Q: What does ML-r2SCAN give for HfNbO4Cl [P222_1, No. 17]?
A: The longitudinal sound speed is 5.4 km/s.